Estimated by a model fitted to DFT

According to ML-HSE, the aluminum–sulfur complex (Alᵢ–S_O) in α-aluminum(III) oxide has a binding energy of the complex (positive = bound) for neutral pair from neutral constituents of 0.74 eV.
At the ML-predicted HSE level, the sodium–antimony complex (Naᵢ–Sb_C) in carbon (Fd-3m) shows a binding energy of the complex (positive = bound) for (Sb_C-Naᵢ)⁰ formed from Sb_C⁺¹ + Naᵢ⁺¹ + 2 e⁻ of 0.85 eV.
According to estimated HSE, Sn on Si's site next to Y on Zr's site in ZrSiO4 (I41/amd) has a binding energy of the complex (positive = bound) for (Sn_Si-Y_Zr)⁰ formed from Sn_Si⁰ + Y_Zr⁰ of 0.16 eV.
According to ML-HSE, the oxygen–manganese complex (Oᵢ–Mnᵢ) in elemental silicon has a binding energy of the complex (positive = bound) for (Mnᵢ-Oᵢ)⁺¹ formed from Mnᵢ⁺¹ + Oᵢ⁰ of 0.83 eV.
At the ML-HSE level, oxygen-vacancy-assisted migration of oxygen-site nitrogen in α-quartz silicon(IV) oxide (triply positive) shows a migration barrier of 3.26 eV.
At the ML-predicted r²SCAN level, interstitial iodine (Iᵢ) diffusion in tetragonal zirconium(IV) oxide (singly negative) shows a migration barrier of 1.09 eV.
At the ML-estimated HSE level, Mg on Al's site next to interstitial C in wurtzite AlN (P63mc) shows a binding energy of the complex (positive = bound) for (Mg_Al-Cᵢ)⁻³ formed from Mg_Al⁻¹ + Cᵢ⁻² of -0.71 eV.
At the ML-predicted HSE level, the calcium–carbon complex (Ca_Hf–C_O) in ferroelectric orthorhombic hafnium(IV) oxide shows a binding energy of the complex (positive = bound) for (C_O-Ca_Hf)⁻⁴ formed from C_O⁻² + Ca_Hf⁻² of -1.12 eV.
At the ML-HSE level, Sc on Si's site next to Zn on Si's site in 4H-SiC (P63mc) shows a binding energy of the complex (positive = bound) for neutral pair from neutral constituents of 0.36 eV.
At the surrogate HSE level, interstitial cobalt (Coᵢ) diffusion in rhombohedral lanthanum aluminium oxide (singly positive) shows a migration barrier of 2.13 eV.
According to ML-predicted HSE, the hydrogen–magnesium complex (Hᵢ–Mg_Hf) in hafnium zirconate (Pc) (ordered alloy phase) (remark: shallow levels aren't counted) has a (+2/+1) double donor level above the valence band of 0.51 eV.
At the ML-HSE level, the scandium–carbon complex (Sc_Si–C_N) in beta-trisilicon tetranitride shows a binding energy of the complex (positive = bound) for (C_N-Sc_Si)⁻¹ formed from C_N⁰ + Sc_Si⁻¹ of -0.3 eV.
According to ML-HSE, the nitrogen–niobium complex (Nᵢ–Nb_Ga) in monoclinic gallium sesquioxide has a binding energy of the complex (positive = bound) for (Nb_Ga-Nᵢ)⁺¹ formed from Nb_Ga⁺¹ + Nᵢ⁰ of 1.54 eV.
According to estimated HSE, the rhenium–barium complex (Re_In–Ba_In) in bixbyite diindium trioxide (remark: shallow levels aren't counted) has a (+2/+1) double donor level below the conduction band of 0.37 eV.
At the estimated HSE level, interstitial C next to interstitial O in diamond-cubic Ge (Fd-3m) (remark: shallow levels aren't counted) shows a (+1/0) donor level above the valence band of 0.1 eV.
At the ML-predicted HSE level, the lithium–chromium complex (Liᵢ–Crᵢ) in gallium mononitride (remark: shallow levels aren't counted) shows a (+2/+1) double donor level above the valence band of 2.17 eV.
According to ML-HSE, the magnesium–aluminum complex (Mg_Mo–Al_Mo) in molybdenite (moly disulfide) (P6₃/mmc) (remark: shallow levels aren't counted) has a (−1/−2) double acceptor level above the valence band of 0.5 eV.
At the ML-predicted HSE level, the sodium–cadmium complex (Na_Zn–Cd_Ga) in indium gallium zinc oxide (P2/m) (ordered alloy phase) shows a binding energy of the complex (positive = bound) for (Cd_Ga-Na_Zn)⁺¹ formed from Cd_Ga⁰ + Na_Zn⁺¹ of 0.27 eV.
According to estimated HSE, interstitial chromium (Crᵢ) diffusion in bulk 2H-tungsten(IV) selenide (triply positive) has a migration barrier of 1.32 eV.
At the surrogate HSE level, S on O's site next to interstitial Cu in cubic Y2O3 (Ia-3) shows a binding energy of the complex (positive = bound) for (S_O-Cuᵢ)⁺¹ formed from S_O⁰ + Cuᵢ⁺¹ of 0.57 eV.
According to surrogate HSE, the carbon–gallium complex (Cᵢ–Ga_O) in rutile (titanium(IV) oxide) (remark: shallow levels aren't counted) has a (+7/+5) transition level above the valence band of 1.87 eV.
At the surrogate HSE level, P on La's site next to a vacancy of La in hexagonal La2O3 (P-3m1) shows a binding energy of the complex (positive = bound) for (P_La-v_La)⁺² formed from P_La⁺² + v_La⁰ of 0.69 eV.
At the estimated HSE level, the cobalt–vacancy complex (Coᵢ–v_S) in cubic zinc monosulfide shows a binding energy of the complex (positive = bound) for (v_S-Coᵢ)⁺¹ formed from v_S⁰ + Coᵢ⁺¹ of 0.9 eV.
According to ML-predicted HSE, the chlorine–calcium complex (Cl_O–Ca_Zn) in zinc monoxide has a binding energy of the complex (positive = bound) for EF = Ev + Eg/2 of -0.08 eV.